{"compound": "La4RhPt2", "space_group": "C2/m", "method": "ML-HSE06", "estimated electronic band gap [eV]": 0.00}
{"compound": "Ba3ZrTi2O9", "space_group": "P-3m1", "method": "ML-HSE06", "estimated electronic band gap [eV]": 3.67}
{"compound": "VAs5O15", "space_group": "P21/m", "method": "ML-HSE06", "estimated electronic band gap [eV]": 2.81}
{"compound": "AgSn3Te", "space_group": "P4/n", "method": "ML-HSE06", "estimated electronic band gap [eV]": 0.00}
{"compound": "SrCa2Zn3P3Br3", "space_group": "Pbca", "method": "ML-HSE06", "estimated electronic band gap [eV]": 2.27}
{"compound": "CdTi2O5", "space_group": "Pnma", "method": "ML-HSE06", "estimated electronic band gap [eV]": 4.47}
{"compound": "Ge5H14AsSrO4", "space_group": "P21", "method": "ML-HSE06", "estimated electronic band gap [eV]": 3.66}
{"compound": "Sc12In2Se3S3", "space_group": "Pnn2", "method": "ML-HSE06", "estimated electronic band gap [eV]": 0.00}
{"compound": "Ge2As2O5", "space_group": "Pc", "method": "ML-HSE06", "estimated electronic band gap [eV]": 3.78}
{"compound": "SrCaIn2O5", "space_group": "Ima2", "method": "ML-DD-r2SCANH with spin-orbit coupling", "estimated electronic band gap [eV]": 3.48}
{"compound": "Ba3Sn3Bi4", "space_group": "I-43d", "method": "ML-HSE06", "estimated electronic band gap [eV]": 0.10}
{"compound": "NaCd3GaSe5", "space_group": "P212121", "method": "ML-HSE06", "estimated electronic band gap [eV]": 1.89}
{"compound": "Ag2Zr(SeO3)2F2", "space_group": "Cmce", "method": "ML-HSE06", "estimated electronic band gap [eV]": 3.85}
{"compound": "Na4EuSi2Se6", "space_group": "C2", "method": "ML-GW (G0W0 from r2SCAN)", "estimated electronic band gap [eV]": 2.22}
{"compound": "Tl2NpCl6", "space_group": "R3m", "method": "ML-HSE06", "estimated electronic band gap [eV]": 3.20}
{"compound": "Rb3NaLi2Co2F12", "space_group": "P-1", "method": "ML-HSE06", "estimated electronic band gap [eV]": 4.00}